Estimated by a model fitted to DFT

Task: estimate the ML-predicted r²SCAN+rVV10 result for AlAs(110) on GdScO$_{3}$(001).
Answer: interfacial work of separation 2.04 J m-2

Task: estimate the ML-predicted r²SCAN+rVV10 result for Pbcn AlTaO4(010) on F-43m ScAuSn(100).
Answer: interfacial work of separation 1.73 J m-2

Task: estimate the ML-predicted r²SCAN+rVV10 result for Au(111) on PbSb$_{2}$O$_{6}$(10$\bar{1}$2) (remark: this method failed a lab check: work of separation).
Answer: interfacial work of separation 0.81 J m-2

Task: estimate the ML-predicted r²SCAN+rVV10 result for C2/m Nb2Se(001) on I4/m Ta4N5(001).
Answer: interfacial work of separation 1.46 J m-2